These calculated values have been blurred a little, so none is exact

According to approximate r2SCAN, Na(Be) diffusing via V(Be) in the -3 charge state in BeO (wurtzite) (remark: The guest and the vacancy have formal charges of one sign, so they may repel, and be kept together only by the definition) has a diffusion barrier (within the (0 0 1) plane) of 1.86 eV.

At the approximate r²SCAN level, vanadium migration by the interstitial mechanism in SnO2 [P42/mnm] (rutile, charge +3, unpaired electrons: 2) shows a migration energy (E<sub>m</sub>) parallel to [0 0 1] of 0.81 eV.

According to approximate HSE06, the +1 state of Br on interstitial sites in SnO (tetragonal) has a diffusion barrier (within the (0 0 1) plane) of 0.8 eV.

According to approximate r2SCAN, the +2 state of Cu_i in CaF2 (fluorite-type, unpaired electrons: 1) has a migration energy (in all three dimensions) of 1.76 eV.

At the approximate r2SCAN level, Pt on interstitial sites carrying total charge 0 in Si (diamond-cubic) shows a migration enthalpy (in all three dimensions) of 0.15 eV.

At the approximate r2SCAN level, the +1 state of Cr_int in CdTe (zinc-blende, unpaired electrons: 5) (remark: The lowest form's or the saddle's largest moves, in the smaller cell and then in HSE06, add up to over 0.8 Å, so HSE06's value is less sure) shows a kinetic barrier to long-range diffusion (in all three dimensions) of 0.1 eV.

At the approximate r2SCAN level, mobile interstitial Cl in the -1 charge state in garnet Y3Al5O12 (remark: In r2SCAN a form with the displaced host atom further from the guest, or the host further rearranged, lies up to 0.7 eV below the lowest compact form) shows a long-range migration barrier (along [1 -1 1]) of 1.19 eV.

According to approximate r2SCAN, Pt in interstitial configuration in the +2 charge state in Ga2O3 [C2/m] (β-phase) has an energy barrier for diffusion (excluding formation) (along [0 1 0]) of 1.14 eV.

According to approximate r2SCAN, O migration by the interstitial mechanism in Si3N4 [P63/m] (β-phase, charge 0) has a migration barrier (along [0 0 1]) of 0.86 eV.

According to approximate HSE06, nickel migration by the interstitial mechanism in ZrSiO4 [I41/amd] (zircon-type, charge 0) has a long-range migration barrier (along [0 0 1]) of 0.16 eV.

According to approximate r2SCAN, the interstitial As atom [+3] in quartz-type GeO2 has a migration barrier (along [0 1 0]) of 1.16 eV.

At the approximate r2SCAN level, the H interstitial [-1] in zinc-blende BAs shows a diffusion barrier (in all three dimensions) of 1.48 eV.